## amorphous Ti-La-Si-O (cation ratio Ti:La:Si = 80:13:7)
ML-r2SCAN+rVV10 results
remark: a learned potential made the glass
elastic modulus (E): 112 GPa

## film of Fm-3m SrTe(100) on I41/amd Mg2NF(001)
ML-r2SCAN+rVV10 with HSE06 band edges results
valence band offset Ev(SrTe) − Ev(Mg2NF): 0.6 eV

## ZnSr4O5 (P-3)
ML-r²SCAN results
mean κ_lat at room temperature with no phonon–isotope scattering (r2SCAN phonon BTE): 2.5 W/(m·K)

## interface of InxAl1−xSb (x = 0.625) with Ge, strained to GaAs0.25P0.75 (110)
ML-HSE06 + spin-orbit coupling results
remark: this method failed a lab check
conduction band offset Ec(Ge) − Ec(In0.625Al0.375Sb): 0.5 eV

## In4Br7 (R-3m)
ML-r2SCAN+rVV10 results
mh: 4 m₀

## BaMnAsF (P4/nmm), neutral Mn vacancy, Mn-rich
ML-r²SCAN results
ΔEf: 2.5 eV

## ZnIn3As3S (Pmn21)
ML-HSEsol results
ε(0): 13

## TlLaC2O6 (P21/m)
ML-r²SCAN results
ε(0): 14